Machine-learning estimates for real and hypothetical materials (not simulated directly)

C2/c ZrMo2O8(001) with a Pnma GeS(100) overlayer; ML-r2SCAN+rVV10 with HSE06 band edges; valence band offset ΔEv (positive if lower in ZrMo2O8): 3.64 eV
Fm-3m PbTe(100) with a R-3 SbI3(01-12) overlayer; ML-r2SCAN+rVV10 with HSE06 band edges; valence band offset ΔEv (positive if lower in PbTe): -1.48 eV